Estimates from a network trained on simulations for materials that may not exist (not simulated directly):

| formula | symmetry | system | method | remark | result |
|---|---|---|---|---|---|
| CoAl (110)/La2SiO5 (−101) (X1 oxyorthosilicate type) | - | - | ML-r²SCAN+rVV10 | this method failed a lab check | work of separation 1.1 J/m² |
| HfNiGe2 | P4/nmm | - | ML-r2SCAN | - | phonon-limited resistivity at 300 K 30 μΩ cm |
| Sc5Sr2Te2 | Cmce | interstitial scandium (Sc_i) diffusion, path: the easiest | ML-r²SCAN on a learned potential's paths | - | migration barrier 0.6 eV |
| KNbxSb1−xO3 (x = 0.25)/KTaO3 heterostructure (substrate: SrZr0.5Ti0.5O3(001)) | - | - | an ML model of a dielectric-dependent hybrid with spin–orbit coupling | this method failed a lab check | hole barrier from the first layer into the second -0.2 eV |
| SmAgS2 | P21/c | silver-site vacancy | ML-HSE06 | further charges may be stable; 4f levels left out | transition level above valence band (0/-1) 0.0 eV |
| Ta3Zn electrode on a-HfSiO4, with 2 O/nm² at the interface | - | - | ML-r2SCAN | a learned potential made the glass; this method failed a lab check | effective work function 4.3 eV |
| Y2Sb2Te4SeS | R3m | - | ML-r²SCAN+rVV10 | - | hole mass 0.4 m_e |
| V2MoO8 | Cm | hydrogen interstitial | ML-r²SCAN with HSE06 band edges | further charges may be stable | transition level above valence band (+1/0) 2.3 eV |